Estimates for ideal, clean interfaces

estimated r2SCAN+rVV10 predicts that Ba3In2O6 (001) on top of BiOF (001) has a work of separation of 0.55 J/m². estimated r2SCAN+rVV10 gives Ru7B3 (10-10) on top of InI (010) (remark: this method failed a lab check: work of separation) a work of separation of 1.62 J/m². estimated r2SCAN+rVV10 predicts that TiIr3 (111) on top of Co2FeAl (100) has a work of separation of 4.55 J/m². estimated r2SCAN+rVV10 gives Im-3m K(110) on I4/mmm Na2HgO2(110) (remark: this method failed a lab check: work of separation) a work of separation of 0.56 J/m². estimated r2SCAN+rVV10 gives La3TaO7 (110) on top of ε-GaSe (0001) a work of separation of 0.31 J/m². estimated r2SCAN+rVV10 predicts that Ta2C (0001) on top of NbIr3 (100) has a work of separation of 6.97 J/m². estimated r2SCAN+rVV10 gives Fd-3m MgCu2(110) on P63/m Nb3S4(10-10) a work of separation of 1.89 J/m². estimated r2SCAN+rVV10 gives R-3m Bi(01-12) on I4/mmm In(101) a work of separation of 0.78 J/m². estimated r2SCAN+rVV10 predicts that YbHg (110) on top of TiAl3 (101) has a work of separation of 2.31 J/m². estimated r2SCAN+rVV10 predicts that LaGa2 (10-11) on top of LaCu2 (10-10) has a work of separation of 2.4 J/m². estimated r2SCAN+rVV10 predicts that CuAl (11-2) on top of CuInSe2 (101) (remark: this method failed a lab check: work of separation) has a work of separation of 1.28 J/m². estimated r2SCAN+rVV10 predicts that KZnF3 (110) on top of Ca2SiO4 (100) has a work of separation of 0.62 J/m². estimated r2SCAN+rVV10 gives Ti2C (100) on top of CuCrO2 (1-102) (remark: this method failed a lab check: work of separation) a work of separation of 2.63 J/m². estimated r2SCAN+rVV10 gives NiGe (001) on top of BaSe3 (100) (remark: this method failed a lab check: work of separation) a work of separation of 1.1 J/m². estimated r2SCAN+rVV10 gives Fm-3m HfN(100) on P213 PdGa(100) a work of separation of 2.44 J/m². estimated r2SCAN+rVV10 predicts that Ti3O (0001) on top of ZrRu (110) has a work of separation of 4.33 J/m². estimated r2SCAN+rVV10 predicts that Mo2GaC (0001) on top of Ti2N (110) has a work of separation of 4.53 J/m². estimated r2SCAN+rVV10 predicts that YZn (110) on top of LaMg3 (110) has a work of separation of 1.83 J/m². estimated r2SCAN+rVV10 predicts that I4/mmm In(001) on I4/mmm Bi2O2Te(101) (remark: this method failed a lab check: work of separation) has a work of separation of 0.66 J/m². estimated r2SCAN+rVV10 gives NbIr3 (111) on top of La10Si8O3 (10-10) a work of separation of 3.34 J/m². estimated r2SCAN+rVV10 gives rhombohedral MoS2 (0001) on top of Si (110) a work of separation of 0.4 J/m². estimated r2SCAN+rVV10 gives Ti2GaC (10-10) on top of ScAuSn (110) (remark: this method failed a lab check: work of separation) a work of separation of 1.82 J/m². estimated r2SCAN+rVV10 gives Pm-3m Fe4N(100) on P4/nmm CaHBr(001) (remark: this method failed a lab check: work of separation) a work of separation of 0.43 J/m². estimated r2SCAN+rVV10 gives Al (100) on top of FeAl6 (001) a work of separation of 1.87 J/m².